A machine-learned model estimated all of the following values to approximate the stated functional; they are not calculations or measurements. Some random noise has been added.

Method: estimated HSE; property: E_bind (isolated defects minus complex) for neutral pair from neutral constituents; structure: a Bi atom occupying a N lattice site neighboring a Fe interstitial in hexagonal BN; value: 1.62 eV.
For the Cr (110)/α-cristobalite-structured SiO₂ (111) boundary decorated with Al at an areal density of 10.5 nm^-2 (remark: not checked against measurements), the estimated r²SCAN separation energy per unit area (after relaxation, impurity kept on the side that minimizes the energy) is about 1.4 J/m².
Turning to Sn (100) on VC (110) with H impurities at 1.0e15 cm⁻² where the two meet (remark: not checked against measurements), the estimated r²SCAN work of separation (relaxed separated slabs minus the joined interface, per unit area, with the impurity on its preferred side) amounts to 0.3 J/m².
The entry for Li at an interstitial site trapped by a vacant site bordered by four As in substitutional positions in germanium (remark: all defects neutral) records the estimated HSE stepwise interstitial binding energy as 1.93 eV.
For the vacancy-dopant cluster ZnV in Si-I with one Li atom in an interstitial position attached, we find the estimated HSE interstitial trapping energy (energy before capture minus energy after, neutral charge states throughout) to be 1.6 eV.
For reference, the estimated HSE complex binding energy for neutral defects (energy cost of separating the pair) for Br on Si's site next to interstitial Mn in zinc-blende SiGe (F-43m, an ordered alloy) is 2.02 eV.
Method: estimated HSE; property: association energy (> 0 is attractive) for neutral pair from neutral constituents; structure: Sb replacing O next to Mn replacing Ce in fluorite CeO<sub>2</sub>; value: 5.0 eV.
In estimated HSE, the Eb (> 0 is attractive) for neutral pair from neutral constituents associated with a pair made of a substitutional Mn impurity and a substitutional Te impurity in silicon is 2.07 eV.
The estimated HSE value of the complex binding energy for neutral defects (positive if bound) for Sc on Zn's site next to interstitial S in ZnTe (F-43m) is 2.8 eV.
If you need the interstitial trapping energy for the Ta interstitial added to a vacancy decorated with two P on adjacent substitutional sites in germanium (remark: all defects neutral), estimated HSE gives about 3.6 eV.
Q: What is the estimated r²SCAN interface segregation energy (lowest-energy interface site minus semiconductor bulk site) for the Hf₃Ge₂/Si (001) interface with one O atom in an interstitial position (remark: an idealized interface)? A: -1.6 eV.
Estimated HSE puts the interstitial binding energy (relative to the existing neutral cluster and a distant neutral interstitial, positive if bound) for a vacancy with three C on neighbouring lattice sites in diamond-cubic Ge (Fd-3m) after capturing an interstitial Ag atom at 3.9 eV.
Within the estimated r²SCAN approximation, the segregation energy for an interstitial Ti atom at the interface of SiGe (001) with an overlayer of Hf₅Ge₃ (remark: an idealized interface) takes the value -2.65 eV.
